formula & symmetry & functional & wavelength of the reflectance dip [nm] \\
\hline
InZrIr2 & Pmmm & ML-r2SCAN & 503 \\
Al2Zn9Y & R-3m & ML-r2SCAN & 597 \\
MgSrSb2 & Pnma & ML-r2SCAN+rVV10 & 580 \\
Au2Zn4Ti3 & C2/m & ML-r2SCAN & 426 \\
Y3GaRhIr2In2 & P-6m2 & ML-r2SCAN & 556 \\
Mg2YSiC & P4/mmm & ML-r2SCAN & 503 \\
Rh3Hf2Y & P4/mmm & ML-r2SCAN & 450 \\
Ru56Ag5V7La6 & P4/mmm & ML-r2SCAN & 502 \\
InMg5La6 & Cmmm & ML-r2SCAN & 498 \\
La3ON2 & P-1 & ML-r2SCAN & 628 \\
Cu3PdSc2 & Pmm2 & ML-r2SCAN & 490 \\
AuCuSr4N2 & Amm2 & ML-r2SCAN & 476 \\
Pb2TlPt3Yb3 & R-3 & ML-r2SCAN & 516 \\
BiBa2AuTi4 & P-6m2 & ML-r2SCAN & 493 \\
NiPd2Si2 & I4/mmm & ML-r2SCAN & 500 \\
ZnIrMgGa & F-43m & ML-r2SCAN & 529 \\
Pt2PdMn6S12 & C2/m & ML-r2SCAN+rVV10 & 540 \\
Ag6Sb4Te10Pb3 & I-4m2 & ML-r2SCAN+rVV10 & 525 \\
Al4Au4Sc2Y & Immm & ML-r2SCAN & 459 \\
Bi2PtPdSr & P4/nmm & ML-r2SCAN & 482 \\
RuMn2MgC & P4/mmm & ML-r2SCAN & 469 \\
Au2PtLa & P4/mmm & ML-r2SCAN & 521 \\
Pt3Ni2Se5 & Pmma & ML-r2SCAN+rVV10 & 488 \\
Cu4In5Zn4Ho2La2Ge3 & P4mm & ML-r2SCAN & 515 \\
AlMnB4 & P3m1 & ML-r2SCAN & 539 \\
YPtGe & P-1 & ML-r2SCAN & 514 \\
MgNi4B4 & P42/n & ML-r2SCAN & 513 \\
SnZrGa & P-62m & ML-r2SCAN & 517 \\
Cu13SrP2 & Cmmm & ML-r2SCAN & 519 \\
CaZr3Si4Tc2 & P2 & ML-r2SCAN & 552 \\
LaSiGe2 & Pnma & ML-r2SCAN & 465 \\
SrPd4As3 & P4/mmm & ML-r2SCAN & 544 \\